Estimated by a model fitted to DFT

| crystal | theory | remark | work of separation [J/m²] |
|---|---|---|---|
| tetragonal TiAl(110) on top of hexagonal VP(10-10) | ML-estimated r2SCAN+rVV10 | - | 3.18 |
| L12 NbIr3(110) on top of monoclinic Cu2SiSe3(010) | ML-estimated r2SCAN+rVV10 | this method failed a lab check: work of separation | 3.2 |
| tetragonal Ba2Nb5O9(001) on top of tetragonal CuBSe2(101) | ML-estimated r2SCAN+rVV10 | this method failed a lab check: work of separation | 0.94 |
| orthorhombic Sr2SnS4(100) on top of tetragonal CuAlS2(110) | ML-estimated r2SCAN+rVV10 | - | 0.8 |
| L12 VRh3(110) on top of cubic Li2Se(111) | ML-estimated r2SCAN+rVV10 | this method failed a lab check: work of separation | 1.63 |
| face-centered cubic Ag(111) on top of trigonal Ag2F(10-10) | ML-estimated r2SCAN+rVV10 | - | 1.45 |
| P63/mmc Hf(0001) on P-3m1 PdTe2(0001) | ML-estimated r2SCAN+rVV10 | - | 2.58 |
| cubic ZrIr3(110) on top of β-W(100) | ML-estimated r2SCAN+rVV10 | - | 6.38 |
| hexagonal LaZn5(0001) on top of monoclinic Sc2Si2O7(110) | ML-estimated r2SCAN+rVV10 | this method failed a lab check: work of separation | 0.99 |
| cubic TiC(100) on top of orthorhombic LaAsTe(100) | ML-estimated r2SCAN+rVV10 | this method failed a lab check: work of separation | 0.65 |
| rhombohedral RbTmS2(10-14) on top of trigonal CaCd2As2(10-11) | ML-estimated r2SCAN+rVV10 | - | 0.68 |
| P42/mnm IrO2(100) on Fm-3m LiCl(100) | ML-estimated r2SCAN+rVV10 | this method failed a lab check: work of separation | 0.89 |
| rhombohedral MgAl2Se4(0001) on top of orthorhombic Ca3GeO(110) | ML-estimated r2SCAN+rVV10 | - | 0.43 |
| tetragonal TiAl(001) on top of orthorhombic InGaN2(010) [wurtzite (10-10)] | ML-estimated r2SCAN+rVV10 | this method failed a lab check: work of separation | 3.73 |
| rutile RuO2(100) on top of orthorhombic CaBr2(010) | ML-estimated r2SCAN+rVV10 | this method failed a lab check: work of separation | 0.64 |
| orthorhombic CaAg(001) on top of monoclinic TaTe2(20-1) | ML-estimated r2SCAN+rVV10 | - | 1.26 |
| hexagonal Co(0001) on top of cubic ScAl3(100) | ML-estimated r2SCAN+rVV10 | - | 3.81 |
| Pnnm NiSb2(110) on I4/mcm CoSn2(101) | ML-estimated r2SCAN+rVV10 | - | 1.67 |
| tetragonal MnIr(110) on top of cubic V3Sb(111) | ML-estimated r2SCAN+rVV10 | - | 4.48 |
| orthorhombic YGe(001) on top of tetragonal CuInS2(101) | ML-estimated r2SCAN+rVV10 | this method failed a lab check: work of separation | 1.46 |
| hexagonal Ru(0001) on top of cubic Co2MnGa(100) | ML-estimated r2SCAN+rVV10 | - | 5.4 |
| CsCl-type LiTl(100) on top of cubic LuMg(110) | ML-estimated r2SCAN+rVV10 | - | 1.82 |
| F-43m BeTe(111)B on P-3m1 MgBr2(0001) | ML-estimated r2SCAN+rVV10 | - | 0.21 |
| D03 Fe3Al(100) on top of trigonal BaMg2Bi2(0001) | ML-estimated r2SCAN+rVV10 | this method failed a lab check: work of separation | 1.5 |
| Fm-3m Co2MnSi(111) on P4/mmm FePt(001) | ML-estimated r2SCAN+rVV10 | - | 4.81 |
| tetragonal PaAs2(001) on top of orthorhombic Cs2S3(010) | ML-estimated r2SCAN+rVV10 | this method failed a lab check: work of separation | 0.43 |
| P-3m1 HfTe2(0001) on P4/n SrBr2(100) | ML-estimated r2SCAN+rVV10 | this method failed a lab check: work of separation | 0.26 |
| Cr(110) on MoN(10−10) (δ-MoN structure) | ML-estimated r2SCAN+rVV10 | this method has passed no lab check, and failed one on pairs that react | 3.85 |
| cubic CoSi2(111) on top of tetragonal TiSb2(110) | ML-estimated r2SCAN+rVV10 | - | 2.03 |
| cubic MgPd(111) on top of orthorhombic IrGe(001) | ML-estimated r2SCAN+rVV10 | - | 2.7 |
| orthorhombic Na2PtO2(011) on top of λ-NdBO3(100) | ML-estimated r2SCAN+rVV10 | - | 0.72 |
| tetragonal Ti2N(110) on top of tetragonal Rb2HgO2(110) | ML-estimated r2SCAN+rVV10 | this method failed a lab check: work of separation | 2.11 |